Estimates for ideal, clean interfaces

{"compound": "cubic Sr3SnO(100) on cubic TaN(100)", "method": "ML-r²SCAN+rVV10", "work of separation [J/m²]": 1.3}
{"compound": "trigonal TiSe2(0001) on spinel ZnCr2O4(111)", "method": "ML-r²SCAN+rVV10", "remark": "this method failed a lab check: work of separation", "work of separation [J/m²]": 0.4}
{"compound": "rhombohedral BiI3(01-12) on orthorhombic CsO(010)", "method": "ML-r²SCAN+rVV10", "work of separation [J/m²]": 0.5}
{"compound": "hexagonal Ti2AlC(0001) on cubic PtSn2(111)", "method": "ML-r²SCAN+rVV10", "work of separation [J/m²]": 2.9}
{"compound": "tetragonal Nb5Te4(110) on rhombohedral LaAlO3(11-20)", "method": "ML-r²SCAN+rVV10", "remark": "this method failed a lab check: work of separation", "work of separation [J/m²]": 0.8}
{"compound": "Fm-3m InTe(110) on P-6m2 WN(10-10)", "method": "ML-r²SCAN+rVV10", "work of separation [J/m²]": 0.6}
{"compound": "R-3m As(0001) on Pm-3n V3Si(111)", "method": "ML-r²SCAN+rVV10", "work of separation [J/m²]": 3.3}
{"compound": "β′-TaRu(110) on rhombohedral KDyS2(0001)", "method": "ML-r²SCAN+rVV10", "remark": "this method failed a lab check: work of separation", "work of separation [J/m²]": 0.4}
{"compound": "tetragonal VNi3(112) on tetragonal TaAs(101)", "method": "ML-r²SCAN+rVV10", "work of separation [J/m²]": 3.8}
{"compound": "Ca(111) on OsB2(110) (ruthenium diboride structure)", "method": "ML-r²SCAN+rVV10", "remark": "this method has passed no lab check, and failed one on pairs that react", "work of separation [J/m²]": 2.7}
{"compound": "cubic Mo3Ge(110) on β-W(110)", "method": "ML-r²SCAN+rVV10", "work of separation [J/m²]": 6.8}
{"compound": "orthorhombic Cu2GeTe3(010) on rhombohedral Ti8C5(01-15)", "method": "ML-r²SCAN+rVV10", "work of separation [J/m²]": 2.1}